Estimates, from a fitted model

For each compound: ML-estimated tensile modulus [GPa]; ML-estimated heat conductivity [W/(m K)]
Nb0.73Fe2.27 is 217 22.6
Ca1 Hg1 O4 Ti1 is 113 1.63
Ga2 Ge3 Ni3 is 133 31.2
Mg2SiH12C5 is 27.6 2.65
Cd1 Cu1 Ga1 Se3 is 62 1.78
Ti3Ge0.97Si0.03C2 is 322 35.7
Mn1 Sn1 Y2 is 91 2.61
Ta0.62Ti0.38C is 534 42.4